Rough figures, taken from calculations and perturbed at random

With approximate HSE06, we obtain for substitutional Hf on the Al sublattice paired with substitutional Hf on the Al sublattice in wurtzite AlN in P63mc a complex binding energy, Hf_Al(0) + Hf_Al(0) → Hf_Al–Hf_Al(0) of 1.56 eV. With approximate HSE06, we obtain for a nearest-neighbor pair of a missing Ga atom and the As vacancy in zinc-blende GaAs (remark: v_As can rearrange into a lower defect; v_Ga can rearrange into a lower defect) a binding energy with pair and constituents neutral of 2.98 eV.